compound & space group & method & c-axis refractive index at 589 nm \\
\hline
Ca$_3$Sb$_4$As$_4$S$_3$ & No. 43 & ML-r²SCAN+rVV10 shifted to the HSE06 gap & 4.1 \\
BiAlO$_3$ & No. 87 & ML-r²SCAN shifted to the HSE06 gap & 2.2 \\
Tl5NbO5 & Cmc21 & ML-r²SCAN shifted to the HSE06 gap & 2.6 \\
CsMgPdF$_6$ & No. 2 & ML-r²SCAN shifted to the HSE06 gap & 1.6 \\
MgScAgP$_2$S$_{10}$ & No. 62 & ML-r²SCAN shifted to the HSE06 gap & 2.4 \\
Y$_5$W$_4$Mo$_2$O$_{26}$ & No. 4 & ML-r²SCAN shifted to the HSE06 gap & 2.0 \\
AgAuAl2Se4 & P21/c & ML-r²SCAN+rVV10 shifted to the HSE06 gap & 2.7 \\
K$_3$AgS$_2$ & No. 167 & ML-r²SCAN+rVV10 shifted to the HSE06 gap & 2.2 \\
Li$_3$ZrNp$_3$ZnCdSe$_{10}$ & No. 2 & ML-r²SCAN shifted to the HSE06 gap & 2.9 \\
BaHfB$_2$As$_2$O$_{11}$ & No. 2 & ML-r²SCAN shifted to the HSE06 gap & 1.8 \\
CdGa$_4$Sb$_4$Se & No. 160 & ML-r²SCAN+rVV10 shifted to the HSE06 gap & 4.2 \\
MnAlPo$_2$H$_6$ & No. 4 & ML-r²SCAN+rVV10 shifted to the HSE06 gap & 2.5 \\
Cu$_2$SiS$_3$ & No. 44 & ML-r²SCAN shifted to the HSE06 gap & 3.1 \\
Lu$_2$GeBr$_2$ & No. 166 & ML-r²SCAN+rVV10 shifted to the HSE06 gap & 3.2 \\
ScY(PO4)2 & I-4m2 & ML-r²SCAN shifted to the HSE06 gap & 1.8 \\
Cs$_2$KNaS$_2$ & No. 72 & ML-r²SCAN+rVV10 shifted to the HSE06 gap & 2.0 \\
K$_2$PbF$_6$ & No. 164 & ML-r²SCAN shifted to the HSE06 gap & 1.5 \\
H$_{26}$C$_{30}$SeS$_2$Br$_2$Cl$_6$ & No. 14 & ML-r²SCAN+rVV10 shifted to the HSE06 gap & 2.0 \\
SrY2Be3Se7 & P-1 & ML-r²SCAN shifted to the HSE06 gap & 2.6 \\
SVN$_3$ & No. 14 & ML-r²SCAN+U shifted to the HSE06 gap & 3.5 \\
AgSGeN & No. 58 & ML-r²SCAN shifted to the HSE06 gap & 2.5 \\
Rb3TaTe2S2 & Fmm2 & ML-r²SCAN+rVV10 shifted to the HSE06 gap & 2.3 \\
RbC$_6$Te$_2$I$_4$ & No. 19 & ML-r²SCAN shifted to the HSE06 gap & 2.6 \\
Cs$_5$NaI$_4$ & No. 63 & ML-r²SCAN+rVV10 shifted to the HSE06 gap & 1.8 \\